Rough figures, taken from calculations and perturbed at random.

In approximate HSE06, the binding energy (> 0 is attractive) for neutral pair from neutral constituents associated with Si-site Ge complexed with Si-site As in 4H-SiC is about -0.1 eV.
The approximate HSE06 data give the binding energy (> 0 is attractive) for Fermi level in the middle of the gap for Ga-site Li complexed with Ga-site Cd in wurtzite GaN (P6₃mc) as -0.65 eV.
Applied to the MgSe₀.₀₆₂₅Te₀.₉₃₇₅/CdS₀.₀₆₂₅Te₀.₉₃₇₅ heterojunction, (001) orientation, at the in-plane lattice constant of MgTe, approximate HSE06+SOC gives the valence band offset of the first layer with respect to the second layer as -0.47 eV.
Here the transfer energy from bulk Si to bulk Si₀.₇₅Ge₀.₂₅ for Se replacing Ge or Si at the interface between Si₀.₇₅Ge₀.₂₅ and the Si(001) substrate (areal density 1.69 × 10¹⁴ cm⁻²) (remark: the alloy is an ordered stand-in) is given by approximate HSE06 as about 0.0 eV.
Evaluating the segregation energy per defect for the Ir Σ9(221) GB with Cl segregated to both the expanded and the compressed substitutional site with approximate r2SCAN (VASP, on a learned potential's structure, mesh ang: 32) gives about -3.0 eV.
If you need the (2+/3+) triple donor level above the valence band for Ge on Ga's site next to N on O's site in beta-Ga2O3 (C2/m) (remark: the host may rearrange around Ge_Ga–N_O(+3)), approximate r2SCAN gives -0.59 eV.
For Ni4B3 on β-Ga2O3(100) (remark: this method failed its lab check), the approximate r2SCAN with HSE06 band edges electron injection barrier is 0.26 eV.
Method: approximate HSE06; property: binding energy (> 0 is attractive) for neutral pair from neutral constituents; structure: P-site Te complexed with Ga-site Si in zinc blende GaP; value: about 1.1 eV.
For a system consisting of a Ga monovacancy in InGaZnO₄ (P2/m, chemically ordered alloy) (remark: v_Ga can rearrange into a lower defect), the approximate HSE06 metastable (2−/−) double acceptor level above the valence band is about 1.6 eV.
Turning to As-site Se complexed with As-site Se in zinc blende GaAs, the approximate HSE06 binding energy (> 0 is attractive) for neutral pair from neutral constituents amounts to -0.31 eV.
Our approximate HSE06 estimate of the binding energy (> 0 is attractive) for Fermi level in the middle of the gap for an oxygen divacancy in C-type Sc₂O₃ is -0.88 eV.
The approximate HSE06+SOC number for the valence band offset of the first layer with respect to the second layer of the GaAs₀.₆₈₇₅P₀.₃₁₂₅/AlAs heterojunction, (001) orientation, at the in-plane lattice constant of Al₀.₆₈₇₅Ga₀.₃₁₂₅As is about 0.7 eV.
